Predictions of a model fitted to DFT (not calculations):

| crystal | space group | case | theory | ionisation energy [eV] |
|---|---|---|---|---|
| Be₂NiS₃(110) surface | Cmc2₁ | from the bulk band edges | ML-HSE06 | 6.59 |